Approximate values: calculated results with some random noise added.

Going by approximate r2SCAN, the trap level Et − Ev (2+/+) for the Cu(i) defect in alpha-alumina should be about 2.2 eV.
We consider the (S(As) + Si(Ga)) complex in gallium arsenide, for which the approximate r2SCAN trap level Et − Ev (+/0) is about 0.82 eV.
We consider In(101) deposited on Ti-terminated 211 MAX-structured Ti2AlN(0001), for which the approximate r2SCAN+rVV10 interfacial cleavage energy is about 2.71 J/m².
Property: barrier height for holes going from the bottom layer to the top layer; system: monolayer MoTeS stacked on monolayer PtS2 (remark: this method failed a lab check: barrier for holes); approximate r2SCAN+rVV10 with HSE06 band edges value: -0.8 eV.
Checked the approximate r2SCAN (Ansatz, on VASP's structure, force limit: 0.1, k points: 4) E_seg (bulk → site) for the C-on-Ge substitutional defect with 5 Ti and 1 Ge neighbours in the amorphous Ti0.50(Si,Ge)0.50 overlayer on Si0.5Ge0.5 (contact sample 13, site 1) and got about -0.83 eV.
Applied to largely disordered Al on a-ZrO2, with 7 O/nm² at the interface (remark: a learned potential made the glass), approximate r2SCAN gives the ideal work of separation with unrelaxed surfaces as 3.7 J/m².
The approximate r2SCAN migration energy barrier along the [0 1 0] direction for diffusion of interstitial S in IGZO (P2/m, #10, ordered crystalline, net charge 0) is about 0.1 eV.
The approximate r2SCAN ideal work of separation with unrelaxed surfaces for crystalline MoNbN2 on a-ZrO2 (remark: a learned potential made the glass) is 2.22 J/m².
System: diffusion of interstitial Ti in beryllium oxide (P63mc, #186, wurtzite, net charge +4) (remark: In r2SCAN another form that isn't compact lies up to 0.1 eV below the one that the barrier counts from); functional: approximate r2SCAN; upper limit of the migration energy for three-dimensional diffusion: 2.40 eV.
Approximate r2SCAN+rVV10 with HSE06 band edges predicts the n-type Schottky barrier height for the Tl(0001)/1L HfS2 junction (remark: this method failed a lab check: a barrier's change between two contacts, against spectra) to be about -0.09 eV.
According to approximate r2SCAN, the 3D migration barrier for diffusion of interstitial As in yttrium oxide (Ia-3, #206, bixbyite, triply positive) equals about 1.9 eV.
For reference, the approximate HSE06 metastable trap level Et − Ev (-/2-) for the (Ge(La) + O(i)) complex in hexagonal lanthanum oxide (P-3m1, #164) is about 4.4 eV.
